# Approximate values from a learned model for known or invented materials (not simulated directly)

1. HfGe2 on Si(001), with segregated Bi: ML-r²SCAN interface energy 1.0 J m-2
2. Ir3La on amorphous HfO2: ML-r²SCAN (remark: a learned potential made the glass) ideal work of separation with unrelaxed surfaces 2.7 J m-2
3. Ba2GeSe4 in P2_1/m: ML-r2SCAN+rVV10 effective mass of holes 0.7 m_0
4. K(110) on top of HfSi2(101): ML-r2SCAN+rVV10 (remark: this method failed a lab check) work of separation 1.1 J m-2
5. Fm-3m BaSe(100) on P212121 KAs(001): ML-r2SCAN+rVV10 with HSE06 band edges valence band offset ΔE_v (positive if lower in the substrate) -1.8 eV
6. Cu2SnTe3(010) [Imm2]/Ba3MgNb2O9(11-20) [P-3m1] stack: ML-r2SCAN+rVV10 with HSE06 band edges (remark: this method failed a lab check) n-SBH 0.9 eV
7. phosphammite ((NH4)2HPO4): ML-HSE predicted E_gap 6.9 eV
8. TaZr/a-Al2O3 interface, interfacial oxygen 2 nm⁻²: ML-r²SCAN (remark: a learned potential made the glass) ideal work of separation with unrelaxed surfaces 3.2 J m-2
9. Mg6ZrScGaCu in Pmmm: ML-r²SCAN ΔH_f -0.1 eV/atom
10. Zr2Cu on AlGaN2(10-10): ML-r2SCAN with HSE06 band edges (remark: this method failed a lab check) n-SBH 1.5 eV
11. Sm3RuN in Pnma: ML-r²SCAN plasma energy ħω_p 2.1 eV
12. LiYZnSe3 in Cmcm: ML-r²SCAN r2SCAN electronic dielectric constant 5.8
13. FeW3 in Imma, (110) surface: ML-r²SCAN vacuum work function 4.5 eV
14. crystalline TiVN2 on amorphous HfO2 with 2 O/nm² between them: ML-r²SCAN (remark: a learned potential made the glass) ideal work of separation with unrelaxed surfaces 3.1 J m-2
15. a-Ge–Sb–Se (10 at.% Ge, 26 at.% Sb and 64 at.% Se): ML-r2SCAN+rVV10 (remark: a learned potential made the glass) Young modulus 17 GPa
16. amorphous SiO2/HfO2 gate stack with InO_x dipole layer: ML-r²SCAN (remark: a learned potential made the glass; this method failed a lab check; the HfO2 is largely crystalline) ΔV_th -0.17 V
17. SrAl6Se3S5 in Pmn2_1: ML-HSE predicted E_gap 2.9 eV
18. Na3O(N3) in P-43m: ML-r2SCAN+rVV10 effective mass of holes 6 m_0
19. Sn10Ge5S9O6 in I-43d: ML-HSE predicted E_gap 1.9 eV
20. LiCr2Si2 in P-1: ML-PBEsol + spin-orbit coupling resistivity ρ at 300 K 107 μΩ-cm
21. YbAlTiO5 in C2/c: ML-r²SCAN ΔH_f -3.4 eV/atom
22. La2BeO4 in C2/m, (001) surface, from the bulk band edges: ML-HSE VBM depth below vacuum 6.3 eV
23. CaY2B10O19 in C2, calcium vacancy migration, ion charge: 2, path: the easiest: ML-r2SCAN on a learned potential's paths migration energy 3.1 eV
24. amorphous Si46Al42Zr12 oxynitride with 43% N: ML-r2SCAN with HSE06's shift (remark: a learned potential made the glass; this method failed a lab check) predicted Tauc-plot optical bandgap 4.0 eV
25. a-Nb–Te (9 at.% Nb and 91 at.% Te): ML-r2SCAN with HSE06's shift (remark: a learned potential made the glass; this method failed a lab check) predicted Tauc-plot optical bandgap 0.6 eV
26. MgSn3Se4(01-18) surface in R-3m: ML-r2SCAN+rVV10 surface energy 0.3 J m-2
27. Lu2O3 in C2/m, neutral oxygen monovacancy (VO), under oxygen-rich conditions: ML-r²SCAN formation enthalpy 6.9 eV
28. amorphous Ge39Si3Te58: ML-r2SCAN+D3 (remark: a learned potential made the glass) predicted band gap (tail states excluded) 0.9 eV
29. interface of In0.5625Al0.25Ga0.1875As0.25P0.75 with InAlAs (In content 12.5%), (001) orientation, at the in-plane lattice constant of InP: ML-HSE06 + spin-orbit coupling (remark: this method failed a lab check) conduction band offset ΔE_c (positive if lower in the first layer) 0.2 eV
30. BaSr2Ti18N24O3 in P1, antisite nitrogen on the oxygen sublattice (NO): ML-HSE (remark: further charges may be stable) ε(0/−1) − E_v 0.4 eV
31. Mn3Ge in P4mm: ML-r²SCAN plasma energy ħω_p 2.6 eV
32. BP(111)B [F-43m] on top of Li2O(111) [Fm-3m]: ML-r2SCAN+rVV10 with HSE06 band edges valence band offset ΔE_v (positive if lower in the substrate) 3.3 eV